Estimates, from a fitted model

Columns: ML-estimated band gap [electron-volts]; ML-estimated compression modulus [GPa]; ML-estimated melting point [kelvin]
Al<sub>2</sub>CuF<sub>8</sub> (aluminum copper fluoride) = 4.55, 47, 1000
CsGdS<sub>1.94</sub>Se<sub>0.06</sub> = 3.64, 43, 1800
Sr<sub>2</sub>Ir<sub>0.3</sub>Rh<sub>0.7</sub>NiO<sub>6</sub> = 0.40, 150, 1600
Cu<sub>6</sub>AsS<sub>5</sub>Cl = 1.55, 67, 1100
SiC<sub>0.95</sub>Ru<sub>0.05</sub> (R3m) = 2.08, 200, 2400
Er<sub>3</sub>Se<sub>5</sub>Cl<sub>7</sub> = 2.37, 22, 790
Cu0.01Ni0.99P2 = 0.65, 140, 1400
Pb<sub>0.92</sub>Ge<sub>0.08</sub>Se = 0.23, 51, 1300
Sn<sub>0.94</sub>Ge<sub>0.06</sub>H<sub>2</sub> = 2.94, 16, 360
Ba2.88Fe0.12Ho2P4S16 = 2.75, 35, 1300
PdSeO = 1.08, 56, 1000
AgCsHgGeTe4 = 0.74, 21, 820
In<sub>0.3</sub>B<sub>0.8</sub>As<sub>0.2</sub>P<sub>0.7</sub> = 1.63, 120, 1500
BaHfAg2S4 = 1.98, 40, 1300
NaAg<sub>5</sub>Te<sub>3</sub> (sodium silver telluride) = 0.58, 40, 1000
EuPRbSe4 = 1.93, 19, 990
GdFe<sub>2</sub>O<sub>4</sub>F = 2.16, 140, 1800
PtSe (platinum selenide) = 0.76, 100, 1500
Sb<sub>1.2</sub>As<sub>4.8</sub>NiOs = 0.40, 120, 1200
Rb3Ta2InS11 = 2.23, 20, 1000
CsCd<sub>4</sub>P<sub>3</sub> (cesium cadmium phosphide) = 1.17, 34, 1100
Na<sub>3</sub>ScCl<sub>6</sub> (sodium scandium chloride) = 5.20, 20, 840
Cs<sub>2</sub>Ho<sub>2</sub>Ti<sub>3</sub>S<sub>10</sub> (cesium holmium titanium sulfide) = 1.19, 35, 1400
Rb<sub>2</sub>HgSbHS<sub>4</sub> = 2.51, 17, 740